Approximate values from a learned model for known or invented materials (not first-principles results).

Pd2AsSe3 (space group Pm, no. 6)
functional: ML-hybrid DFT (HSE06)
predicted energy gap: 0.0 eV

Sr5Ce4Y2Co2O17 (space group Cmcm, no. 63)
functional: ML-hybrid DFT (HSE06)
predicted energy gap: 1.9 eV